Properties predicted by machine learning for materials that may not exist

- ordered BaGe0.5Si0.5P2 (001) [Fddd], from the bulk band edges: ML-r2SCAN+rVV10 ionization energy 4.00 eV
- FAu2ZnIn [P3m1]: ML-DFT-r2SCAN plasma frequency 5.67 eV
- MgV2Cu3Mo2 (10-12) [P3]: ML-DFT-r2SCAN work function 4.15 eV
- double-layer TaPt2S3: ML-r2SCAN+rVV10 (remark: this method failed a lab check) work of separation 0.399 J/m²
- K2Zn2HfSeS4 [C2/c]: ML-DFT-r2SCAN electron effective mass 0.48 electron masses
- Nb3W on amorphous HfO2 with 2 O/nm² between them: ML-DFT-r2SCAN (remark: a learned potential made the glass; this method failed a lab check) effective work function 3.88 eV
- ZrIn9Al4 (101) [I4122]: ML-DFT-r2SCAN surface energy 0.61 J/m²
- Zn3CoSe4 [Pmc21]: ML-r2SCAN+rVV10 bulk modulus 67 GPa
- GaN/a-Ti2Tb2O7 interface: ML-r2SCAN with hybrid band edges (remark: a learned potential made the glass; this method failed a lab check; 4f levels left out) electron barrier 1.10 eV
- Fe3GePtC [I4/mmm], (104) surface: ML-RPBE adsorption energy of S by RPBE -1.36 eV
- MnCo4Ge6 [Cm]: ML-DFT-r2SCAN plasma frequency 2.40 eV
- Tl5I4Br [Immm], Tl vacancy: an ML model of the study of a defect (r2SCAN+rVV10, against HSE06's band edges) (remark: further charges may be stable) defect's formation energy in mid-gap, under the growth that favours it -0.02 eV
- LiCaP [P4/nmm], Li_P + P_Li antisite pair, charge: 0: ML-DFT-r2SCAN energy to exchange two nearby atoms 3.90 eV
- Zn2(OH)3Cl [Pnma], neutral O vacancy, O-rich: ML-r2SCAN+rVV10 formation energy 3.71 eV
- Pm-3m Ti3AlC(100)/R-3m B6As(01-12) stack: ML-r2SCAN+rVV10 (remark: this method failed a lab check) work of separation 3.59 J/m²
- SnF4 [I4/mmm], Mn on Sn's site: ML-r2SCAN+rVV10 with HSE06 band edges (remark: further charges may be stable) transition level above valence band (0/-1) 3.83 eV
- NASICON-type NaHf2(AsO4)3, substitutional Cl on the O site (Cl_O): ML-DFT-HSE06 (remark: further charges may be stable) transition level above valence band (+1/0) 3.48 eV
- Nb2SbTe4 [P21/m]: ML-r2SCAN+rVV10 shear modulus 32.9 GPa
- Rb2S [Fm-3m]: ML-r2SCAN and r2SCAN+rVV10 static dielectric constant 5.62
- NaSb5S8 [Pc]: ML-r2SCAN+rVV10 hole mass 1.74 m_e
- Mg3Zr3Fe16Pd2Rh12 [Pnma]: ML-DFT-r2SCAN shear modulus 68 GPa
- Ga3TiGe4 [P21/m], (10-2) surface: an ML model of the study of adsorption in HSE06+D4 (starting from r2SCAN's structures) adsorption energy of Cl by HSE06+D4 -1.26 eV
- Co3Au3HgSn4 [C2/m]: ML-DFT-r2SCAN phonon-limited resistivity at 300 K 44.0 μΩ cm
- La2CoNi14Pt2 [P3221]: ML-DFT-r2SCAN bulk modulus 165 GPa